Y6Al2CO (Fm-3m), neutral O vacancy, O-rich; ML-r2SCAN; E_f: 6.9 eV